We used a machine-learned model to estimate what the named method would give for every value below; these are not calculations or measurements. Some random noise has been added.

The predicted E_b for neutral defects (energy released on pairing) for interstitial Cl next to interstitial Sc in diamond cubic Si (Fd-3m), using surrogate HSE, is 1.6 eV.
With exchange and correlation described by surrogate r²SCAN, the dopant segregation energy (best interface site relative to the semiconductor interior, negative if the interface is preferred) for an interstitial Ni atom at an interface site in the PdSn<sub>3</sub>/Si(110) stack (remark: an idealized interface) is about -1.2 eV.
Modelling interstitial boron adjacent to interstitial carbon in bromellite (BeO) with surrogate HSE, one finds that the Eb (positive if bound) for neutral defects is 4.6 eV.
The surrogate r2SCAN+rVV10 value of the work of separation after relaxation for the CuPd(110)/Hf-terminated SrHfO<sub>3</sub>(101) boundary decorated with an amount of S equivalent to 3/4 ML (remark: this method failed a lab check: a work of adhesion's change between two substrates) is about 0.7 J/m^2.
Going by surrogate HSE, the association energy (neutral pair from neutral constituents, isolated defects minus complex) for a pair made of a substitutional palladium atom and an interstitial palladium atom (Pd_Ge–Pdᵢ) in Ge (germanium) should be 1.8 eV.
Modelling Rh(111) on BeAl<sub>2</sub>O<sub>4</sub>(100) with 8.3 Mg atoms per square nanometre between them (remark: not checked against measurements) with surrogate r²SCAN, one finds that the relaxed separation energy per unit area is about 2.28 J/m^2.
For the energy of segregation (dopant at the optimal interface site minus dopant in the semiconductor) for the Ru interstitial at the interface of Si(111) with an overlayer of Sn (white tin) (remark: an idealized interface), the surrogate r²SCAN value is about -1.4 eV.
Surrogate HSE puts the complex binding energy (neutral pair from neutral constituents, energy cost of separating the pair) for a complex of O at an interstitial site and a substitutional Be impurity in diamond-cubic germanium at about 1.34 eV.
For the interface between Cd(0001) and zinc blende-type SiC(110) containing a sheet density of 1.0e15 Al atoms per cm² (remark: not checked against measurements), the interfacial work of separation at the surrogate r²SCAN level of theory is 1.0 J/m^2.
Note that the surrogate HSE pair binding energy (neutral defects, positive means attraction) for Al_i–Li_i in cubic diamond (C) is 2.8 eV.
The E<sub>bind</sub> (neutral pair from neutral constituents, energy released on pairing) obtained with surrogate HSE for a C substitutional on As complexed with a Br substitutional on As in gallium arsenide is about 1.3 eV.
Going by surrogate HSE, the association energy for neutral defects (positive means attraction) for the C$_{\mathrm{Ge}}$–Cu$_{\mathrm{Si}}$ pair in zinc-blende Si$_{0.5}$Ge$_{0.5}$ (long-range-ordered alloy) should be about 0.7 eV.
Property: total binding energy; system: a monovacancy with one B and two N substituted in its first shell in diamond-cubic Ge (Fd-3m) (remark: all defects neutral); surrogate HSE value: about 3.4 eV.
